Machine-learning estimates, not calculations

{"formula": "orthorhombic IrGe(001)/orthorhombic Bi2TeO6(010) junction", "xc": "estimated r2SCAN+rVV10", "remark": "this method failed a lab check: work of separation", "work of interfacial separation [J/m²]": 1.65}
{"formula": "CrB-type NiB(010)/tetragonal BAsO4(100) junction", "xc": "estimated r2SCAN+rVV10", "remark": "this method failed a lab check: work of separation", "work of interfacial separation [J/m²]": 0.47}
{"formula": "orthorhombic V6Si5(011)/L12 ScRh3(110) junction", "xc": "estimated r2SCAN+rVV10", "work of interfacial separation [J/m²]": 4.72}
{"formula": "cubic ZrIr3(111)/hexagonal Nb2GaC(0001) junction", "xc": "estimated r2SCAN+rVV10", "work of interfacial separation [J/m²]": 5.61}
{"formula": "antifluorite Rh2P(100)/cubic SrSe(100) junction", "xc": "estimated r2SCAN+rVV10", "remark": "this method failed a lab check: work of separation", "work of interfacial separation [J/m²]": 1.68}
{"formula": "cubic PbTiO3(100)/trigonal CaCd2P2(10-11) junction", "xc": "estimated r2SCAN+rVV10", "work of interfacial separation [J/m²]": 0.77}
{"formula": "Ti(0001) on a fluorite-structured CdF2(111) substrate", "xc": "estimated r2SCAN+rVV10", "remark": "this method failed a lab check: a work of adhesion's change between two substrates", "work of separation (WoS) [J/m²]": 3.17}
{"formula": "F-43m InSb(110) on Pnma LaScO3(100)", "xc": "estimated r2SCAN+rVV10", "work of interfacial separation [J/m²]": 0.52}
{"formula": "P63/mmc Sr(0001) on R-3m Bi2Te2Se(0001)", "xc": "estimated r2SCAN+rVV10", "remark": "this method failed a lab check: work of separation", "work of interfacial separation [J/m²]": 1.32}
{"formula": "P63/mmc La(0001) on Pmc21 ScAlN2(010) [wurtzite (10-10)]", "xc": "estimated r2SCAN+rVV10", "remark": "this method failed a lab check: work of separation", "work of interfacial separation [J/m²]": 2.07}
{"formula": "Ba(110) on NaF(001) (rock salt structure)", "xc": "estimated r2SCAN+rVV10", "remark": "this method failed a lab check: a work of adhesion's change between two substrates", "work of separation (WoS) [J/m²]": 0.23}
{"formula": "cubic Sc3InN(110)/orthorhombic ZrGe2(021) junction", "xc": "estimated r2SCAN+rVV10", "work of interfacial separation [J/m²]": 2.26}
{"formula": "Cmcm ZrSi2(001) on Pm-3m TiRu(110)", "xc": "estimated r2SCAN+rVV10", "work of interfacial separation [J/m²]": 3.9}
{"formula": "hexagonal Co(0001)/tetragonal MoSi2(110) junction", "xc": "estimated r2SCAN+rVV10", "work of interfacial separation [J/m²]": 4.22}
{"formula": "Cmcm LaRh(010) on R-3 BiI3(01-12)", "xc": "estimated r2SCAN+rVV10", "remark": "this method failed a lab check: work of separation", "work of interfacial separation [J/m²]": 1.5}
{"formula": "monoclinic BiO2(11-1)/monoclinic MgWO4(010) junction", "xc": "estimated r2SCAN+rVV10", "work of interfacial separation [J/m²]": 0.54}
{"formula": "NaCl-type InTe(100)/cubic K2PtCl6(100) junction", "xc": "estimated r2SCAN+rVV10", "remark": "this method failed a lab check: work of separation", "work of interfacial separation [J/m²]": 0.18}
{"formula": "cubic ZrN(100)/tetragonal TiGa3(112) junction", "xc": "estimated r2SCAN+rVV10", "work of interfacial separation [J/m²]": 1.83}
{"formula": "Pbam PbZrO3(001) on Fm-3m MgO(100)", "xc": "estimated r2SCAN+rVV10", "work of interfacial separation [J/m²]": 1.98}
{"formula": "cubic ZrB12(100)/cubic BeSe(100) junction", "xc": "estimated r2SCAN+rVV10", "remark": "this method failed a lab check: work of separation", "work of interfacial separation [J/m²]": 1.75}
{"formula": "monoclinic Pt3Si(10-1)/tetragonal CdZnTe2(100) [zincblende (110)] junction", "xc": "estimated r2SCAN+rVV10", "remark": "this method failed a lab check: work of separation", "work of interfacial separation [J/m²]": 1.26}
{"formula": "trigonal Ag2F(01-11)/CsCl-type YAg(110) junction", "xc": "estimated r2SCAN+rVV10", "work of interfacial separation [J/m²]": 3.11}
{"formula": "rhombohedral Pt2Te3(0001)/tetragonal Ca4As2O(101) junction", "xc": "estimated r2SCAN+rVV10", "remark": "this method failed a lab check: work of separation", "work of interfacial separation [J/m²]": 0.61}
{"formula": "cubic Nb3Sn(110)/cubic CsAu(110) junction", "xc": "estimated r2SCAN+rVV10", "remark": "this method failed a lab check: work of separation", "work of interfacial separation [J/m²]": 1.54}
{"formula": "face-centered cubic Au(110)/tetragonal TaP(101) junction", "xc": "estimated r2SCAN+rVV10", "work of interfacial separation [J/m²]": 2.67}
{"formula": "Cmcm ScGe(001) on R-3c Ni3C(10-14)", "xc": "estimated r2SCAN+rVV10", "work of interfacial separation [J/m²]": 3.7}
{"formula": "Y(0001) on YB-ended YB2(11−21) (aluminium diboride structure)", "xc": "estimated r2SCAN+rVV10", "remark": "this method has passed no lab check, and failed one on pairs that react", "work of separation (WoS) [J/m²]": 2.79}
{"formula": "tetragonal TaRu(111)/rhombohedral RbTbSe2(11-20) junction", "xc": "estimated r2SCAN+rVV10", "remark": "this method failed a lab check: work of separation", "work of interfacial separation [J/m²]": 1.76}
{"formula": "Pm-3m Cu3Au(111) on I-42m Cu2ZnGeS4(103)", "xc": "estimated r2SCAN+rVV10", "remark": "this method failed a lab check: work of separation", "work of interfacial separation [J/m²]": 1.28}
{"formula": "L12 ScRh3(110)/tetragonal Mo5Si3(110) junction", "xc": "estimated r2SCAN+rVV10", "work of interfacial separation [J/m²]": 4.66}
{"formula": "R-3m Bi4Se3(0001) on Fm-3m KF(100)", "xc": "estimated r2SCAN+rVV10", "remark": "this method failed a lab check: work of separation", "work of interfacial separation [J/m²]": 0.2}
{"formula": "rhombohedral RbNdS2(0001)/monoclinic As2Te3(001) junction", "xc": "estimated r2SCAN+rVV10", "work of interfacial separation [J/m²]": 0.33}